Estimates from a network trained on simulations for known or invented materials (not first-principles results):

When I41/a CaZnF4 (001) grown on P-4m2 InGaAs2 (100) [zincblende (110)] is calculated with ML-r2SCAN+rVV10 with HSE06 band edges, the valence offset (film less substrate) is -5.59 eV.
We ran ML-r2SCAN+rVV10 with HSE06 band edges on P63/m Si3N4 (10-10) grown on R-3m BaGeF6 (01-12) and found that its valence offset (film less substrate) is 4.21 eV.
We ran ML-r2SCAN+rVV10 with HSE06 band edges on R-3m RbSmS2 (10-11) grown on I4/mcm Ba3SiO5 (001), lattice match 2 (remark: 4f levels left out) and found that its valence offset (film less substrate) is -0.63 eV.
We ran ML-r2SCAN+rVV10 with HSE06 band edges on P42/mnm ZnF2 (101) grown on Pbcn AlTaO4 (010) and found that its valence offset (film less substrate) is -1.54 eV.
When Fm-3m PbS (100) grown on P21/c Ba3As14 (001) is calculated with ML-r2SCAN+rVV10 with HSE06 band edges, the valence offset (film less substrate) is 1.10 eV.
We ran ML-r2SCAN+rVV10 with HSE06 band edges on Pnna BiTaO4 (010) grown on Pm-3m BaSnO3 (110) and found that its valence offset (film less substrate) is 0.61 eV.
We ran ML-r2SCAN+rVV10 with HSE06 band edges on Pmc21 AlInN2 (010) [wurtzite (10-10)] grown on R3m GeTe (11-20), lattice match 2 and found that its valence offset (film less substrate) is -1.97 eV.
When F-43m AlP (110) grown on F-43m TaRuSb (110) is calculated with ML-r2SCAN+rVV10 with HSE06 band edges, the valence offset (film less substrate) is -0.96 eV.
When F-43m LiAlSi (100) grown on F-43m LiZnN (110) is calculated with ML-r2SCAN+rVV10 with HSE06 band edges, the valence offset (film less substrate) is 1.33 eV.
When I4/mcm SrS2(112) on Pna21 BeSiN2(010) is calculated with ML-r2SCAN+rVV10 with HSE06 band edges, the valence offset (film less substrate) is 2.14 eV.
We ran ML-r2SCAN+rVV10 with HSE06 band edges on Pnnm CaBr2 (010) grown on Cc Ga2Se3 (010), lattice match 2 and found that its valence offset (film less substrate) is -1.73 eV.
We ran ML-r2SCAN+rVV10 with HSE06 band edges on Pnma GeSe (100) grown on I4/mmm Ca4Sb2O (001) and found that its valence offset (film less substrate) is -0.54 eV.
We ran ML-r2SCAN+rVV10 with HSE06 band edges on I-42d AgGaS2 (101) grown on P63mc ZnO (11-20) and found that its valence offset (film less substrate) is 1.10 eV.
We ran ML-r2SCAN+rVV10 with HSE06 band edges on Pnma Ca2Si (100) grown on Pnma Ca3SiO (100) and found that its valence offset (film less substrate) is -0.33 eV.
When I41/a BaWO4 (101) grown on P42/nmc HfO2 (001) is calculated with ML-r2SCAN+rVV10 with HSE06 band edges, the valence offset (film less substrate) is 0.45 eV.
When C2/c LuNbO4 (010) grown on P21/c Ba3P14 (010) is calculated with ML-r2SCAN+rVV10 with HSE06 band edges, the valence offset (film less substrate) is -2.87 eV.
We ran ML-r2SCAN+rVV10 with HSE06 band edges on Fd-3m CoCr2O4 (110) grown on P-4m2 Ga2AsP (100) [zincblende (110)] and found that its valence offset (film less substrate) is -1.56 eV.
When P-6m2 GaSe(0001) on P63/mmc Al5C3N(0001) is calculated with ML-r2SCAN+rVV10 with HSE06 band edges, the valence offset (film less substrate) is -0.64 eV.
When I41/amd LuVO4(100) on P41212 SiO2(100) is calculated with ML-r2SCAN+rVV10 with HSE06 band edges, the valence offset (film less substrate) is 0.18 eV.
We ran ML-r2SCAN+rVV10 with HSE06 band edges on Pm-3m Ca3PN (110) grown on Fm-3m SrO (100) and found that its valence offset (film less substrate) is 3.22 eV.
When F-43m YPtSb (110) grown on Cmcm BaPdS2 (110) is calculated with ML-r2SCAN+rVV10 with HSE06 band edges, the valence offset (film less substrate) is 1.32 eV.
When P-3m1 Ac2O3 (01-11) grown on P-421m BaSe3 (100) is calculated with ML-r2SCAN+rVV10 with HSE06 band edges, the valence offset (film less substrate) is -0.96 eV.
When Pmn21 AgCu2PS4 (010) grown on F-43m CdTe (110) is calculated with ML-r2SCAN+rVV10 with HSE06 band edges, the valence offset (film less substrate) is -0.32 eV.
We ran ML-r2SCAN+rVV10 with HSE06 band edges on R-3c InF3 (01-12) grown on R-3m KSmS2 (10-14) (remark: 4f levels left out) and found that its valence offset (film less substrate) is -4.56 eV.
We ran ML-r2SCAN+rVV10 with HSE06 band edges on P21/m HfS3 (001) grown on Fm-3m SrO (100) and found that its valence offset (film less substrate) is -0.92 eV.
When I-42d AgInS2 (101) grown on I4/mcm SrS2 (001) is calculated with ML-r2SCAN+rVV10 with HSE06 band edges, the valence offset (film less substrate) is -0.35 eV.
When Fm-3m Na2Se (111) grown on Cmc21 SrBi2Ta2O9 (110) is calculated with ML-r2SCAN+rVV10 with HSE06 band edges, the valence offset (film less substrate) is 1.62 eV.
We ran ML-r2SCAN+rVV10 with HSE06 band edges on Immm Na2PtO2 (011) grown on F-43m SiC (111)A, lattice match 2 and found that its valence offset (film less substrate) is -1.53 eV.
When F-43m AlP(110) on P4/nmm BiOBr(001) is calculated with ML-r2SCAN+rVV10 with HSE06 band edges, the valence offset (film less substrate) is 1.81 eV.
When P-3m1 MgCl2 (0001) grown on Pm-3m BaSnO3 (110) is calculated with ML-r2SCAN+rVV10 with HSE06 band edges, the valence offset (film less substrate) is -1.32 eV.
We ran ML-r2SCAN+rVV10 with HSE06 band edges on P-3m1 ZrSe2 (0001) grown on R-3m CaGa2As2 (10-14) and found that its valence offset (film less substrate) is -1.08 eV.
When Ia-3 AgSbF6(100) on I4/mmm Bi2O2Se(101) is calculated with ML-r2SCAN+rVV10 with HSE06 band edges, the valence offset (film less substrate) is -2.29 eV.